Neural-network predictions for known or invented materials (not simulated directly):

According to ML-r²SCAN+U, TiTaF7 in Pnnm has an average electron effective mass of 6.4 m_0. At the ML-DFT (r2SCAN) level, ReRu3Si4 in Im-3m shows a bulk modulus B_0 of 290 GPa.